At the ML-r²SCAN+rVV10 level, the (010) surface of orthorhombic ZrAgCsTe$_3$ in Cmcm, no. 63 shows a surface energy of 0.3 J/m2.

At the ML-r²SCAN+rVV10 level, I41/amd CaCrO4(100) on P42/nmc ZrO2(001), fit 3 (remark: this method failed a lab check) shows a work of separation of 1.0 J/m².

At the ML-DFT (r2SCAN) level, the (10$\bar{1}$2) surface of trigonal Pt$_3$Mg$_2$Ni in P$\bar{3}$m1, no. 164 shows a work function of 4.5 eV.

According to ML-r²SCAN+rVV10, monoclinic Pb$_2$SO$_2$F$_2$ in P2/c, no. 13 has an estimated band gap of 3.5 eV.

According to ML-DFT (r2SCAN), monoclinic dicalcium pyrophosphate in C2/m, no. 12 (remark: without LO-TO splitting) has a highest zone-center phonon of 1173 cm-1.

According to ML-DFT (r2SCAN), the (11$\bar{2}$3) surface of rhombohedral TiVHf in R$\bar{3}$m, no. 166 has a work function of 3.7 eV.

At the ML-r²SCAN+rVV10 with HSE06 band edges level, a nitrogen atom occupying a sulfur lattice site in orthorhombic strontium trisulfide in Aea2, no. 41 (remark: further charges may be stable) shows a transition level above valence band (0/-1) of 1.2 eV.

At the ML-r²SCAN+D3 level, a-Ga$_{14}$Sb$_{13}$S$_{73}$ (at.%) (remark: a learned potential made the glass) shows an estimated gap without tail states of 1.4 eV.